Estimates, from a fitted model

ML-estimated volume per atom [Å³ per atom]
H12PdC6Se3I2 = 14.16
RbMnBO3 = 14.46
Ga2Se2N2Cl (Pbca) = 20.1
Na1.6Ag0.4Hg7P8I6 (C2/m) = 27.8
Cs4PSi2O4F9 (P21/c) = 18.46
LiFeAs2H2O8 = 10.83
La2Rh3B7 (Pcca) = 12.18
Na4Si11Ag12IClO3 = 19.61
WFe (Pmma) = 13.15
NiGe5H5N2O2 = 13.30
Sr3NiIr0.98Nb0.02O6 = 13.48
Ho3Zn4Ag3Te9Se = 27.6
LaGd2BiS2O4 = 18.19
Al0.95Ga0.05 = 16.90
NdMoSi2 = 18.40
Bi2O = 23.1